Estimated by a model fitted to DFT

With estimated r2SCAN+rVV10, we obtain for the lanthanum oxysulfide (0001)/germanium difluoride (101) interface an ideal work of separation (W_sep) of 0.6 J/m².